Machine-learning estimates, not calculations

* YB6(111) (Pm-3m)/Nb2GaC(0001) (P63/mmc) stack: ML-predicted r2SCAN+rVV10 work of separation 3.6 J/m²
* LaCuO3(10-14) (R-3c)/BP(110) (F-43m) stack: ML-predicted r2SCAN+rVV10 (remark: this method failed a lab check: work of separation) work of separation 3 J/m²
* BaO2(001) (I4/mmm)/CuBSe2(101) (I-42d) stack: ML-predicted r2SCAN+rVV10 work of separation 0.5 J/m²
* RhTe(10-10) (P63/mmc)/Ba2ZnN2(001) (I4/mmm) stack: ML-predicted r2SCAN+rVV10 (remark: this method failed a lab check: work of separation) work of separation 0.7 J/m²
* Ti3AlC2(0001) (P63/mmc)/YAlO3(110) (Pnma) stack: ML-predicted r2SCAN+rVV10 (remark: this method failed a lab check: work of separation) work of separation 2.5 J/m²
* Ga(001) (Cmce)/Na2Te(111) (Fm-3m) stack: ML-predicted r2SCAN+rVV10 (remark: this method failed a lab check: work of separation) work of separation 0.5 J/m²
* Co2FeAl(100) (Fm-3m)/W(100) (Pm-3n) stack: ML-predicted r2SCAN+rVV10 work of separation 5 J/m²
* Rb2PtCl6(100) (Fm-3m)/ScNbO4(010) (P2/c) stack: ML-predicted r2SCAN+rVV10 work of separation 0.3 J/m²
* Pm-3m CoAl(110) on I4/mmm Sr2TiO4(001): ML-predicted r2SCAN+rVV10 (remark: this method failed a lab check: work of separation) work of separation 0.9 J/m²
* ScAl3(110) (Pm-3m)/MnBi(10-10) (P63/mmc) stack: ML-predicted r2SCAN+rVV10 work of separation 1.8 J/m²
* Pna21 MgGeN2(010) on Cmc21 Ge2ON2(110): ML-predicted r2SCAN+rVV10 work of separation 3.6 J/m²
* MgSe2(110) (Pa-3)/BP(110) (F-43m) stack: ML-predicted r2SCAN+rVV10 work of separation 1.1 J/m²
* TaGe2(10-11) (P6222)/MgAu(110) (Pm-3m) stack: ML-predicted r2SCAN+rVV10 work of separation 1.9 J/m²
* Al(100) (Fm-3m)/ZrSi(010) (Cmcm) stack: ML-predicted r2SCAN+rVV10 work of separation 2.4 J/m²
* ZnTe(110) (F-43m)/Cs2ZrCl6(110) (Fm-3m) stack: ML-predicted r2SCAN+rVV10 work of separation 0.1 J/m²
* Pt2Si(101) (I4/mmm)/Te2O5(001) (P21) stack: ML-predicted r2SCAN+rVV10 (remark: this method failed a lab check: work of separation) work of separation 0.9 J/m²
* Im-3m W(100) on Cmcm TaB(010): ML-predicted r2SCAN+rVV10 work of separation 8.6 J/m²
* TmTl(111) (Pm-3m)/SiTe2(0001) (P-3m1) stack: ML-predicted r2SCAN+rVV10 work of separation 2 J/m²
* ZrTe5(021) (Cmcm)/HgCdTe2(100) (P-4m2) [zincblende (110)] stack: ML-predicted r2SCAN+rVV10 (remark: this method failed a lab check: work of separation) work of separation 0.2 J/m²
* I-42d ZnGeAs2(110) on F-43m ZnSe(110): ML-predicted r2SCAN+rVV10 work of separation 1.2 J/m²
* CoGa(110) (Pm-3m)/Pd4Se(110) (P-421c) stack: ML-predicted r2SCAN+rVV10 work of separation 3.3 J/m²
* PtIn2(111) (Fm-3m)/NiAs(10-10) (P63/mmc) stack: ML-predicted r2SCAN+rVV10 work of separation 1.4 J/m²
* PtSn(10-10) (P63/mmc)/Co2MnGe(110) (Fm-3m) stack: ML-predicted r2SCAN+rVV10 work of separation 2.6 J/m²
* PtO2(010) (Pnnm)/Ge(110) (Fd-3m) stack: ML-predicted r2SCAN+rVV10 work of separation 3.1 J/m²